Estimated by a model fitted to DFT

With ML-predicted r2SCAN meta-GGA, we obtain for Pd diffusing interstitially in polar orthorhombic HfO2 (q = 0) a migration barrier of 1.17 eV.